Machine-learning estimates, not calculations

crystal  case  method  binding energy (positive if they attract) (between neutral defects) [eV]
4H-SiC  Al on Si's site next to interstitial N  ML-predicted HSE06  1.83